Crystal & Symmetry & Method & Remark & Gap slope with pressure [meV/GPa] \\
\hline
ZnGe$_{4}$O$_{5}$ & C2/m & ML-r2SCAN+U & - & -146 \\
La$_{2}$AgAlO$_{5}$ & Cmc2$_{1}$ & ML-DFT-r2SCAN & - & 10 \\
KLiCa$_{6}$Ru$_{2}$Se$_{6}$O$_{6}$ & P3 & ML-DFT-r2SCAN & - & -11 \\
Ba$_{2}$Si$_{7}$O$_{16}$ & R$\bar{3}$ & ML-DFT-r2SCAN & - & 59 \\
Ba$_{5}$Se$_{4}$S & I4/mmm & ML-r2SCAN+rVV10 & - & -41 \\
NaH$_{3}$S$_{9}$O$_{3}$ & P2$_{1}$/c & ML-DFT-r2SCAN & - & -72 \\
Li$_{2}$Ag$_{3}$I$_{2}$Br$_{3}$ & P1 & ML-r2SCAN+rVV10 & - & 19 \\
HfI$_{2}$ & P2$_{1}$/m & ML-r2SCAN+rVV10 & - & -36 \\
Ag$_{2}$CdSiSe$_{2}$S$_{2}$ & C2 & ML-DFT-r2SCAN & - & 51 \\
ScTaO$_{4}$ & C2/m & ML-DFT-r2SCAN & - & 7 \\
Li$_{3}$AuO$_{3}$ & P4$_{2}$/mnm & ML-DFT-r2SCAN & - & 15 \\
BaBrF & P$\bar{3}$1c & ML-r2SCAN+rVV10 & - & -40 \\
Sm$_{2}$PdO$_{5}$ & Pnma & ML-DFT-r2SCAN & 4f levels left out & 8 \\
MgBeSi$_{2}$P$_{4}$ & I$\bar{4}$ & ML-DFT-r2SCAN & - & -24 \\
Ba$_{5}$PdS$_{4}$ & I4/mmm & ML-r2SCAN+rVV10 & - & -35 \\
LiGaI$_{4}$ & P2$_{1}$/c & ML-r2SCAN+rVV10 & - & -145 \\
Rb$_{8}$PbO$_{6}$ & R$\bar{3}$ & ML-DFT-r2SCAN & - & 91 \\
Ta$_{8}$AlGa$_{7}$O$_{32}$ & Pc & ML-DFT-r2SCAN & - & 14 \\
RhSF & C2/m & ML-r2SCAN+rVV10 & - & -24 \\
BaCaMgH$_{6}$ & P$\bar{3}$1c & ML-DFT-r2SCAN & - & 8 \\
Sr$_{10}$V$_{6}$O$_{25}$ & P$\bar{6}$ & ML-DFT-r2SCAN & - & -9 \\
Ca$_{6}$PdSe$_{5}$ & C2/m & ML-r2SCAN+rVV10 & - & -40 \\